Q: What does ML-r2SCAN+rVV10 shifted to the HSE06 gap give for At2CaCl2Cs2 (space group I4/mmm, no. 139)?
A: The photon energy at which the direct absorption coefficient reaches 10 μm⁻¹ is 5.12 eV.

Q: What does ML-r2SCAN+rVV10 shifted to the HSE06 gap give for KVH2Cl8 (space group P-1)?
A: The photon energy at which the direct absorption coefficient reaches 10 μm⁻¹ is 2.19 eV.

Task: estimate the ML-r2SCAN+U shifted to the HSE06 gap result for RbCeCoWO6 (space group P21/m).
Answer: photon energy at which the direct absorption coefficient reaches 10 μm⁻¹ 4.46 eV

Q: What does ML-r2SCAN+rVV10 shifted to the HSE06 gap give for Ba3Bi3Cl2IK6 (space group P1, no. 1)?
A: The photon energy at which the direct absorption coefficient reaches 10 μm⁻¹ is 2.11 eV.

Q: What does ML-r2SCAN shifted to the HSE06 gap give for TbC6N9 (space group Cmcm)?
A: The photon energy at which the direct absorption coefficient reaches 10 μm⁻¹ is 5.42 eV.

Q: What does ML-r2SCAN shifted to the HSE06 gap give for Gd2HfMgO6 (space group P21/c, no. 14)?
A: The photon energy at which the direct absorption coefficient reaches 10 μm⁻¹ is 6.69 eV.

Q: What does ML-r2SCAN+rVV10 shifted to the HSE06 gap give for Ag2As2K3Na (space group Pm, no. 6)?
A: The photon energy at which the direct absorption coefficient reaches 10 μm⁻¹ is 2.26 eV.

Task: estimate the ML-r2SCAN+rVV10 shifted to the HSE06 gap result for C12H14Cl2N2Sn (space group P-1, no. 2).
Answer: photon energy at which the direct absorption coefficient reaches 10 μm⁻¹ 4.09 eV